CuTiGeO$_5$ (Pnma, no. 62) was studied in ML-r2SCAN, where its ε$_∞$ equals 4.44. NaGaCl$_4$ (sodium tetrachlorogallate) (P2$_1$/c, no. 14) was studied in ML-r2SCAN, where its r2SCAN electronic dielectric constant equals 2.54. Within ML-r2SCAN, ZnAlON (P3m1, no. 156) is found to have a r2SCAN electronic dielectric constant of 4.15. Zn$_2$V$_4$O$_9$ (C2/c, no. 15) was studied in ML-r2SCANh, where its ε$_∞$ equals 6.28. Within ML-r2SCAN and r2SCAN+rVV10, Y$_2$BaP$_2$S$_6$ (C2/c, no. 15) is found to have an ε$_∞$ of 5.52. AgCd2GaSe4 (I-4) was studied in ML-r2SCAN, where its r2SCAN electronic dielectric constant equals 7.30. Within ML-HSE06, Ca$_5$MnAs$_3$Se$_{12}$BrO$_3$ (P$\bar{1}$, no. 2) is found to have an ε$_∞$ of 5.47. HgZnSi$_2$As$_3$P (P1, no. 1) was studied in ML-r2SCAN, where its r2SCAN electronic dielectric constant equals 11.9.